Estimates, from a fitted model

For each compound: ML-estimated band gap [eV]; ML-estimated Debye characteristic temperature [K]; ML-estimated Young's modulus [gigapascals]; ML-estimated volume per atom [Å³]; ML-estimated hardness [gigapascals]
Al3B10H3Pb3O24: 4.22 493 138 9.60 8
AgIn0.98Sn0.02O2: 2.76 292 91 14.58 4.4
In7CsSe11: 1.82 169 35.0 29.7 1.8
NaBiSe1.25S0.75: 0.75 216 54 25.6 0.9
Si1.4Ge0.6N2O: 5.42 710 202 12.32 16
SrSe3: 1.55 215 53 26.2 1.8
Fe2Se3: 0.76 214 46.9 18.20 1.8
CsRb0.63Tl0.27F3: 3.02 166 25.1 21.8 1.2